Estimated by a model fitted to DFT

| compound | functional | remark | work of separation W_sep [J m-2] |
|---|---|---|---|
| Ca(001) on Sr-ended SrZrO3(010) (orthorhombic perovskite structure) | ML-predicted r2SCAN+rVV10 | this method failed a lab check: a work of adhesion's change between two substrates | 0.7 |
| LuPd(110) (Pm-3m) deposited on Zr(10-11) (P63/mmc) | ML-predicted r2SCAN+rVV10 | - | 2.79 |
| ZnSnF6(01-12) (R-3) deposited on AgInSe2(101) (I-42d) | ML-predicted r2SCAN+rVV10 | - | 0.36 |
| Pm-3m TiRe(110) on R-3m Ca2AsI(10-14) | ML-predicted r2SCAN+rVV10 | this method failed a lab check: work of separation | 1.86 |
| P42/mnm CrO2(100) on I-42m Cu2CdGeTe4(110) | ML-predicted r2SCAN+rVV10 | this method failed a lab check: work of separation | 1 |
| Im-3m Ta(100) on Fm-3m LiI(100) | ML-predicted r2SCAN+rVV10 | this method failed a lab check: work of separation | 0.72 |
| PdSi(111)–RuAl(110) interface | ML-predicted r2SCAN+rVV10 | this method has passed no lab check, and failed one on pairs that react | 3.59 |
| P63/mmc Cd(10-11) on F-43m AlSb(110) | ML-predicted r2SCAN+rVV10 | this method failed a lab check: work of separation | 0.94 |
| P63/mcm Sc5Si3(0001) on R-3m NaYS2(0001) | ML-predicted r2SCAN+rVV10 | this method failed a lab check: work of separation | 1.21 |
| Pnma Ir2Si(001) on Fm-3m Co(111) | ML-predicted r2SCAN+rVV10 | - | 3.76 |
| Pnma ZrPtGe(001) on P-3m1 HfTe2(0001) | ML-predicted r2SCAN+rVV10 | - | 1.06 |
| Nb(110) (Im-3m) deposited on CaSe(100) (Fm-3m) | ML-predicted r2SCAN+rVV10 | this method failed a lab check: work of separation | 1.1 |
| HfMo2(100) (Fd-3m) deposited on BeSe(110) (F-43m) | ML-predicted r2SCAN+rVV10 | this method failed a lab check: work of separation | 1.91 |
| YNi2(110) (Fd-3m) deposited on Tl2PtCl6(110) (Fm-3m) | ML-predicted r2SCAN+rVV10 | this method failed a lab check: work of separation | 2.3 |
| TaTe4(100) (P4/mcc) deposited on Nb(100) (Im-3m) | ML-predicted r2SCAN+rVV10 | - | 2.86 |
| KI(110) (Fm-3m) deposited on BaGeF6(10-10) (R-3m) | ML-predicted r2SCAN+rVV10 | - | 0.42 |
| B-ended YB2(0001)–Ir(111) interface | ML-predicted r2SCAN+rVV10 | this method has passed no lab check, and failed one on pairs that react | 5.51 |
| LaRu2(100) (Fd-3m) deposited on Zr3Te(110) (I-4) | ML-predicted r2SCAN+rVV10 | - | 4.11 |
| V2GaC(0001) (P63/mmc) deposited on PbI2(0001) (P63mc) | ML-predicted r2SCAN+rVV10 | this method failed a lab check: work of separation | 1.32 |
| Nb4O5(201) (P42/nmc) deposited on Cs2TeBr6(111) (Fm-3m) | ML-predicted r2SCAN+rVV10 | this method failed a lab check: work of separation | 0.87 |
| PtCoO2(0001) (R-3m) deposited on Rb2PtCl6(111) (Fm-3m) | ML-predicted r2SCAN+rVV10 | this method failed a lab check: work of separation | 1.54 |
| PdAs2(111) (Pa-3) deposited on VNi3(112) (I4/mmm) | ML-predicted r2SCAN+rVV10 | - | 3.2 |
| RuAl(110) (Pm-3m) deposited on PbSe(110) (Fm-3m) | ML-predicted r2SCAN+rVV10 | this method failed a lab check: work of separation | 2.03 |
| NbRu(111) (P4/mmm) deposited on Hf5Si3(10-10) (P63/mcm) | ML-predicted r2SCAN+rVV10 | - | 4.68 |
| OsO2(110)–K(110) interface | ML-predicted r2SCAN+rVV10 | this method has passed no lab check, and failed one on pairs that react | 1.42 |
| Tl(0001) on IrSi(011) (MnP structure) | ML-predicted r2SCAN+rVV10 | this method has passed no lab check, and failed one on pairs that react | 1.47 |
| Mg(10-10) (P63/mmc) deposited on MgCl2(0001) (P-3m1) | ML-predicted r2SCAN+rVV10 | this method failed a lab check: work of separation | 0.16 |
| LaZn5(10-10) (P6/mmm) deposited on WSi2(101) (I4/mmm) | ML-predicted r2SCAN+rVV10 | - | 3.14 |
| MgB2(10-10) (P6/mmm) deposited on W5Si3(101) (I4/mcm) | ML-predicted r2SCAN+rVV10 | - | 4.16 |
| CoPt(101) (P4/mmm) deposited on NbSi2(10-11) (P6222) | ML-predicted r2SCAN+rVV10 | - | 3.87 |
| Au(111) (Fm-3m) deposited on K3P(10-10) (P63/mmc) | ML-predicted r2SCAN+rVV10 | this method failed a lab check: work of separation | 0.79 |
| Cu(111) (Fm-3m) deposited on Ca2SnO4(010) (Pbam) | ML-predicted r2SCAN+rVV10 | this method failed a lab check: work of separation | 1.4 |